## BeW6O12(112) [No. 1]
ML-r2SCAN results
VBM depth below vacuum: 5.2 eV

## TiSi8W3N18 [No. 6]
ML-HSE06 results
estimated band gap: 2.2 eV

## BeTe(001) contacted by VPd2
ML-r2SCAN results
γ_int: 0.7 J m-2

## ScP3 [No. 59]
ML-r2SCAN results
bulk resistivity at room temperature: 41 micro-ohm cm

## A15 tantalum, dilute Ti solute
ML-r2SCAN results
impurity solution energy relative to its pure element: 0.1 eV

## amorphous As46Zn40Zr14 oxide
ML-r2SCAN+rVV10 results
remark: a learned potential made the glass
E_form: -2.0 eV atom⁻¹

## Ac2SmCuSiSe7 [No. 9], at 300 K
ML-r2SCAN results
κL (isotopically pure): 0.9 W/mK

## La3Gd5O12 [No. 24]
ML-r2SCAN and HSE06 results
ε_inf: 3.8

## SrxPb1−xSnO3 (x = 0.5)/SrHfO3 interface grown on SrZrO3(001)
an ML model of a dielectric-dependent hybrid + spin-orbit coupling results
remark: this method failed a lab check
band offset VBM(Sr0.5Pb0.5SnO3) − VBM(SrHfO3): 0.9 eV

## InV2O6·4H2O(100) [No. 15], from the bulk band edges
ML-r2SCAN+U results
VBM depth below vacuum: 6.0 eV

## amorphous TiO2-Nb2O5-Ta2O5 (molar ratio 60.1:21:18.9)
ML-r2SCAN+rVV10 results
remark: a learned potential made the glass
Young's modulus of elasticity: 93 GPa

## InPt2Ge2(114) [No. 139]
ML-PBEsol results
electron work function: 4.5 eV

## Y20Zn5N9O6 [No. 150]
ML-HSE06 results
estimated band gap: 0.0 eV

## Zr3Mn2Cu3Sb3As2 [No. 216]
ML-r2SCAN results
remark: without LO-TO splitting
maximum zone-center phonon frequency (no LO-TO splitting): 238 cm-1

## Mg4IrPd2 [No. 166]
ML-r2SCAN results
estimated band gap: 0.0 eV

## SrAlClO6 [P312], (0001) surface
ML-r2SCAN results
VBM depth below vacuum: 3.9 eV

## cubic HfN(100) deposited on tetragonal TiAl3(112), coincidence cell 4
ML-r2SCAN+rVV10 results
remark: this method failed a lab check
ideal work of separation (W_sep): 2.3 J m-2

## TiZr4Sn2 [No. 136]
ML-r2SCAN results
Drude plasma frequency: 2.1 eV

## Sr2Pr2CrNiMo3O17 [I41/a]
ML-r2SCAN+D4 results
static relative permittivity: 15

## manganese (Mn) [No. 194], dilute Fe solute
ML-r2SCAN results
impurity solution energy relative to its pure element: 0.0 eV

## amorphous Ni66Te29Ti5
ML-r2SCAN results
remark: a learned potential made the glass; the modulus is about 15% above a fully relaxed glass's
Young's modulus of elasticity: 61 GPa

## MnCu9Ni2 [No. 42]
ML-r2SCAN results
enthalpy of formation: 0.0 eV atom⁻¹

## P63/mcm Ti5Si3(10-10) on R-3m Ba2NF(10-14)
ML-r2SCAN+rVV10 results
remark: this method failed a lab check
ideal work of separation (W_sep): 2.1 J m-2

## Sr2H2O(010) [No. 72]
ML-r2SCAN results
specific surface energy: 0.4 J m-2

## amorphous Si11Ge6Se83
an ML model of a learned potential results
density ρ: 3.7 g cm⁻³

## SiC(100) [F-43m] on top of tetragonal Ba2SnO4(001), coincidence cell 2
ML-r2SCAN+rVV10 with HSE06 band edges results
band offset VBM(SiC) − VBM(Ba2SnO4): 2.0 eV

## Hg5Se10Br6 [C2/m]
ML-HSE06 results
estimated band gap: 2.2 eV

## BaGeP2 [No. 92], lanthanum incorporated on the phosphorus sublattice (LaP)
ML-r2SCAN with HSE06 band edges results
remark: further charges may be stable
(0/-) charge transition level above the VBM: 1.1 eV

## amorphous Ta2O5-Nb2O5-Al2O3 (molar ratio 73:15:12)
ML-r2SCAN+rVV10 results
remark: a learned potential made the glass
density ρ: 6.6 g cm⁻³

## Rb2Mg3H8 [No. 166]
ML-r2SCAN results
rigidity modulus: 17 GPa

## P6/mmm TiB2(0001) on Fm-3m Mg2Ge(111)
ML-r2SCAN+rVV10 results
remark: this method failed a lab check
ideal work of separation (W_sep): 2.4 J m-2

## tetragonal HgCdTe2(100) [zincblende (110)] deposited on tetragonal CaO2(001)
ML-r2SCAN+rVV10 results
remark: this method failed a lab check
ideal work of separation (W_sep): 0.3 J m-2